Surrogate-model predictions

cuprite Cu2O, Co interstitial adjacent to substitutional N on the O site by surrogate HSE06 => complex binding energy for total charge 0 0.96 eV